Learned estimates of DFT results for real and hypothetical materials:

We ran ML-DFT-r2SCAN on Ba14La4In7Ga8Au3 (Cm) and found that its predicted VBM–CBM gap is 0.00 eV.